Rough figures, taken from calculations and perturbed at random.

The short answer is that the approximate r²SCAN migration energy barrier Em parallel to the (1 0 0) plane for sulfur diffusing interstitially in yttrium trifluoride (Pnma, orthorhombic, 2- charge state) is 0.95 eV.
Result for germanium on a lattice site paired with magnesium on a lattice site in cubic diamond (carbon), approximate r²SCAN level, E(0/−1) - E_VBM: about 3.46 eV.
The table lists the approximate HSE migration barrier along [0 0 1] for cobalt diffusing interstitially in aluminum oxide (R-3c, corundum, 3+ charge state) (remark: At the highest saddle the closed shell isn't the lowest electronic state; If the spin changes on the way, to 4 unpaired electrons, the barrier in r2SCAN in the smaller cell could be as low as 4.15 eV; If the spin changes on the way, to 2 unpaired electrons, the barrier in r2SCAN could be as low as 3.87 eV; If the spin changes on the way, to 2 unpaired electrons, the barrier in HSE06 could be as low as 3.60 eV) as 4.06 eV.
Based on approximate HSE, the pair binding energy for neutral defects (energy cost of separating the pair) for boron incorporated on the silicon sublattice paired with a hydrogen interstitial defect in hafnium orthosilicate (I41/amd) is estimated at about 5.8 eV.
With exchange and correlation described by approximate HSE, the E(+1/0) - E_VBM for magnesium incorporated on the copper sublattice paired with zinc incorporated on the copper sublattice in copper(I) oxide (Pn-3m) (remark: the host may rearrange around Mg_Cu–Zn_Cu(+1); the host may rearrange around Mg_Cu–Zn_Cu(0)) is 0.7 eV.
